These calculated values have been blurred a little, so none is exact

diamond cubic Si [Fd-3m], Sn on Si's site next to interstitial N by approximate HSE06 => binding energy (positive if they attract) (Fermi level at mid-gap) 0.96 eV
monoclinic HfO$_2$ [P2$_1$/c], Sc–Si defect pair (Sc$_\text{Hf}$–Si$_\text{Hf}$) by approximate HSE06 (remark: the host may rearrange around Sc_Hf(+1)) => binding energy (positive if they attract) (Sc_Hf(+1) + Si_Hf(+1) → Sc_Hf–Si_Hf(+2)) 0.29 eV